# Predictions of a model fitted to DFT for real and hypothetical materials (not simulated directly)

Pd8Al2Si (C2/m) by ML-r2SCAN => intraband plasma frequency 4.91 eV